# Learned estimates of DFT results for materials that may not exist (not calculations)

At the ML-r2SCAN+U+rVV10 level, monoclinic VRb2Se5 in Cm, #8 shows a mean electron mass of 1.69 electron masses. According to ML-r²SCAN, hexagonal Hg3Ag16PSe8S4 in P-6m2, #187 has a plasma frequency of 1.78 eV. According to ML-r²SCAN, a-Si–As–Se (22 at.% Si, 16 at.% As and 62 at.% Se) (remark: a learned potential made the glass) has a static dielectric constant of 6.97. At the ML-r²SCAN level, tetragonal Al2AuMn in P4/mmm, #123 shows a resistivity at 300 K of 10.9 μΩ cm.